ML estimates for real and hypothetical materials (not calculations):

Calculations on the (10-10) surface of Al in P63/mmc with an ML model of the study of adsorption in HSE06 (starting from r²SCAN's structures) yield a HSE06 adsorption energy of H of -0.07 eV. Calculations on the (0001) facet of BZr in #166 with ML-DFT (r2SCAN) yield a hydrogen adsorption energy calculated with the r²SCAN functional of -1.32 eV. Calculations on the (100) surface of MnFePd6 in P4/mmm with ML-DFT (r2SCAN) yield a fluorine adsorption energy calculated with the r²SCAN functional of -0.70 eV. Calculations on the (110) facet of Al2Rh5 in #12 with ML-DFT (r2SCAN) yield a chlorine adsorption energy calculated with the r²SCAN functional of -1.48 eV. Calculations on the (11-20) facet of ordered La3Y3MgAl1.5In2.5 in #164 with ML-DFT (r2SCAN) yield an adsorption energy of CH3 calculated with the r²SCAN functional of -0.28 eV. Calculations on the (100) facet of InRh8Sb2 in #71 with an ML model of the study of adsorption in HSE06+D4 (starting from r²SCAN's structures) yield an adsorption energy E_ads of COOH calculated using HSE06 with the D4 dispersion correction of -1.53 eV. With an ML model of the study of adsorption in HSE06 (starting from r²SCAN's structures), we obtain for the (10-2) facet of monoclinic Ba2BiO6Sb a HSE06 adsorption energy of O of 2.31 eV. With ML-RPBE, we obtain for the (11-20) facet of CoFe3Ta2 in #194 a *OH adsorption energy ΔE from RPBE of -1.48 eV. With an ML model of the study of adsorption in HSE06 (starting from r²SCAN's structures), we obtain for the (010) facet of Ag2PbS4Sn in #23 an adsorption energy E_ads of COOH calculated with the HSE06 hybrid functional of 0.29 eV. With an ML model of the study of adsorption in HSE06 (starting from r²SCAN's structures), we obtain for the (102) facet of AsLaOPd in #129 an adsorption energy E_ads of OH calculated with the HSE06 hybrid functional of -0.46 eV. Calculations on the (103) facet of IrPd5Ti6 in #71 with ML-RPBE yield a *COOH adsorption energy ΔE from RPBE of -1.86 eV. With an ML model of the study of adsorption in HSE06+D4 (starting from r²SCAN's structures), we obtain for the (210) facet of Au3Fe8Pd in #221 a HSE06+D4 adsorption energy of hydrogen of -0.66 eV. With ML-RPBE, we obtain for the (1-12) facet of CrMn8Sc3 in #1 a RPBE-calculated nitrogen adsorption energy ΔE_N* of -2.14 eV. With an ML model of the study of adsorption in HSE06 (starting from r²SCAN's structures), we obtain for the (100) facet of Li2Se4SnU in #10 a HSE06 adsorption energy of O of 0.95 eV. Calculations on the (10-10) facet of B3OsTm2 in #194 with an ML model of the study of adsorption in HSE06+D4 (starting from r²SCAN's structures) yield a HSE06+D4 adsorption energy of nitrogen of -2.38 eV. With an ML model of the study of adsorption in HSE06+D4 (starting from r²SCAN's structures), we obtain for the (001) facet of Ni3Te in #82 a HSE06+D4 adsorption energy of sulfur of -1.02 eV. Calculations on the (10-1) facet of Sc5Y2 in #12 with ML-DFT (r2SCAN) yield an adsorption energy of CO calculated with the r²SCAN functional of -3.88 eV. Calculations on the (100) facet of Ni3P4Ti3 in #220 with an ML model of the study of adsorption in HSE06+D4 (starting from r²SCAN's structures) yield a HSE06+D4 adsorption energy of sulfur of -2.36 eV. Calculations on the (010) facet of Ag2Sb3 in #8 with ML-DFT (r2SCAN) yield an adsorption energy of OOH calculated with the r²SCAN functional of 3.65 eV. With ML-DFT (r2SCAN), we obtain for the (103) facet of AgPd5Pt4 in #123 an oxygen adsorption energy calculated with the r²SCAN functional of 0.90 eV. Calculations on the (60-1) facet of CaGe2LaPt in #12 with an ML model of the study of adsorption in HSE06+D4 (starting from r²SCAN+rVV10's structures) yield a HSE06+D4 adsorption energy of sulfur of -2.32 eV. Calculations on the (0001) facet of Fe6MoTa5 in #166 with ML-BEEF-vdW, on RPBE's structures yield a BEEF-vdW-computed energy of adsorption for OH of -1.49 eV. With ML-RPBE, we obtain for the (101) surface of ZrCuAl4 in P4/mmm a RPBE-calculated hydrogen adsorption energy ΔE_H* of -0.41 eV. Calculations on the (123) facet of Cu6ScZn6 in #71 with ML-RPBE yield a RPBE-calculated hydrogen adsorption energy ΔE_H* of -0.27 eV.